These calculated values have been blurred a little, so none is exact

When the carbon-carbon pair (C$_{\mathrm{O}}$–C$_{\mathrm{O}}$) in baddeleyite (zirconia) is calculated with approximate HSE06 (remark: a level of C_O–C_O may be missing), the (-2/-4) transition level above the valence band is 4.94 eV.
When the titanium-gallium pair (Ti$_{\mathrm{Hf}}$–Ga$_{\mathrm{Hf}}$) in HZO (Pc) (chemically ordered alloy) is calculated with approximate HSE06 (remark: the host may rearrange around Ga_Hf–Ti_Hf(+1)), the (+1/0) donor level above the valence band is 0.76 eV.